Rough figures, taken from calculations and perturbed at random

HfO2 (Pca21), complex of a Sc_Hf substitution and Sc at a Hf site; approximate HSE06 (remark: the host may rearrange around Sc_Hf–Sc_Hf(+1); the host may rearrange around Sc_Hf(+1)); charge-conserving binding energy for Sc_Hf(0) + Sc_Hf(+1) → Sc_Hf–Sc_Hf(+1): 1.11 eV
α-quartz SiO2 (P3221), Al on Si's site next to Ge on Si's site; approximate HSE06; energy of the 0/-1 transition above the valence band top: 1.2 eV
c-Si, extra C atom between lattice sites and the N_Si substitutional defect on neighbouring sites; approximate HSE06; binding energy of the pair in charge state 0: 3.31 eV